Machine-learning estimates, not calculations

crystal	functional	remark	W_sep [J m⁻²]
Fm-3m PtIn2(111) on P-3m1 SrMg2As2(0001)	surrogate r2SCAN+rVV10	this method failed a lab check: work of separation	1.57
cubic GaP(110) deposited on M'-type GdTaO4(001)	surrogate r2SCAN+rVV10	-	0.7
tetragonal TaO2(101) deposited on orthorhombic PtO2(010)	surrogate r2SCAN+rVV10	this method failed a lab check: work of separation	3.92
tetragonal MnPd(101) deposited on hexagonal VB2(10-12)	surrogate r2SCAN+rVV10	-	3.61
Cmcm NiB(010) on Pm-3m HoHg(100)	surrogate r2SCAN+rVV10	-	3.11
monoclinic Nb2Se3(10-1) deposited on hexagonal Hf2S(0001)	surrogate r2SCAN+rVV10	-	2.75
orthorhombic RuB2(110) deposited on cubic LaPt2(100)	surrogate r2SCAN+rVV10	-	3.15
tetragonal CuAlS2(110) deposited on cubic BaF2(111)	surrogate r2SCAN+rVV10	-	0.94
Pm-3m TiIr3(111) on Pm-3m YbPd(111)	surrogate r2SCAN+rVV10	-	3.18
Im-3m Li(100) on Imma BaPbO3(100)	surrogate r2SCAN+rVV10	this method failed a lab check: work of separation	4.43
R-3m Sr2NBr(0001) on P2/c YTaO4(010)	surrogate r2SCAN+rVV10	-	0.35
hexagonal NiSb(10-11) deposited on cubic GeTe(111)	surrogate r2SCAN+rVV10	this method failed a lab check: work of separation	1.41
cubic LaH2(111) deposited on chalcopyrite CaGeN2(110)	surrogate r2SCAN+rVV10	this method failed a lab check: work of separation	1.92
orthorhombic TiSi(001) deposited on hexagonal Si3N4(0001)	surrogate r2SCAN+rVV10	this method failed a lab check: work of separation	2.87
orthorhombic CuTe(001) deposited on orthorhombic Ti9Se2(010)	surrogate r2SCAN+rVV10	-	1.12
cubic LaB6(111) deposited on rhombohedral InF3(0001)	surrogate r2SCAN+rVV10	this method failed a lab check: work of separation	0.9
orthorhombic VB(010) deposited on orthorhombic Ag2GeS3(100)	surrogate r2SCAN+rVV10	this method failed a lab check: work of separation	2.56
ilmenite-type CaSnO3(0001) deposited on hexagonal MoSe2(0001)	surrogate r2SCAN+rVV10	-	0.44
tetragonal CoPt(101) deposited on B2 HoHg(111)	surrogate r2SCAN+rVV10	-	3.33
cubic FeNi3(110) deposited on hexagonal WC(10-10)	surrogate r2SCAN+rVV10	-	4.44
cubic Fe4N(110) deposited on hexagonal WC(10-10)	surrogate r2SCAN+rVV10	-	4.95
cubic Pd3Sn(111) deposited on tetragonal Ta5Si3(110)	surrogate r2SCAN+rVV10	-	3.81
D03 LaMg3(100) deposited on hexagonal TaB2(0001)	surrogate r2SCAN+rVV10	-	3.13
cubic ZrIr3(100) deposited on monoclinic Y2Si2O7(110)	surrogate r2SCAN+rVV10	this method failed a lab check: work of separation	1.59
Nowotny–Juza LiZnP(110) deposited on rhombohedral SrZrN2(10-14)	surrogate r2SCAN+rVV10	-	0.94
P42/nmc Nb4O5(100) on Fm-3m Na2O(110)	surrogate r2SCAN+rVV10	this method failed a lab check: work of separation	2.21
tetragonal Ti5Te4(100) deposited on tetragonal CuAlS2(110)	surrogate r2SCAN+rVV10	this method failed a lab check: work of separation	0.62
hexagonal Be(10-10) deposited on cubic Fe(110)	surrogate r2SCAN+rVV10	-	4.62
P6/mmm YB2(10-11) on Fddd TiSi2(010)	surrogate r2SCAN+rVV10	-	2.55
cubic FeCo(110) deposited on hexagonal Nb2GaC(0001)	surrogate r2SCAN+rVV10	-	5.11
F-43m BeSe(100) on C2221 Y3TaO7(010)	surrogate r2SCAN+rVV10	-	1.51
Pm-3m ScF3(110) on R3m BaTiO3(11-20)	surrogate r2SCAN+rVV10	-	2.27